Surrogate-model predictions for real and hypothetical materials.

[ML-r²SCAN with HSE06 band edges] TlAl7N8 (Cm), N on Tl's site (remark: further charges may be stable): transition level above valence band (0/-1) = 2.53 eV
[ML-r2SCAN] AlTa on amorphous Al2O3 (remark: a learned potential made the glass): unrelaxed work of separation = 1.79 J/m²
[ML-GW (G0W0 from HSE06)] trirutile-type Bi2MgO6: estimated band gap = 1.40 eV
[ML-r2SCAN] interface between Zr3Cu4Si2 and GaN(000-1): interface energy = -0.40 J/m²